# Approximate values from a learned model for possibly hypothetical materials (not calculations)

ML-GGA-PBEsol run on HfTaO3N (Cm) finished: shear modulus = 81 GPa
ML-r²SCAN run on CdLa2Se4 (I-42d), (001) surface finished: surface energy = 0.63 J/m2
ML-r²SCAN run on a-Se70Sb21Sn9 (remark: a learned potential made the glass) finished: static dielectric constant = 20.5
an ML model of a learned potential run on a-Si52Ga42Sb6 finished: density = 4.30 g/cm³
ML-r²SCAN+rVV10 run on BiSbTe (P4/nmm), (103) surface plane finished: work function = 4.35 eV
ML-r²SCAN+U on a learned potential's paths run on Ba2BiCoO5 (P21), O vacancy migration, ion charge: -2, path: the easiest finished: migration barrier = 0.67 eV
ML-HSE run on Rb2PdSe2 (Immm), Pd vacancy (remark: further charges may be stable) finished: transition level above valence band (+1/0) = 0.30 eV
ML-r²SCAN run on KBaSrGa4Pt3 (P4/mmm) finished: plasma frequency = 3.97 eV
ML-r²SCAN+rVV10 with HSE06 band edges run on iron(100)/arsenic telluride (001) (remark: this method failed a lab check) finished: electron barrier = 0.16 eV
ML-r²SCAN+rVV10 with HSE06 band edges run on Au2GeTe3 (Cc), Te_Ge (remark: further charges may be stable) finished: transition level above valence band (0/-1) = 0.36 eV
ML-r²SCAN+rVV10 run on RaVS3 (Cmc21) finished: mean electron effective mass = 4.1 m_e
ML-r²SCAN with HSE06 band edges run on interface between yttrium monosilicide and diamond(001) (remark: this method failed a lab check) finished: electron barrier = 4.31 eV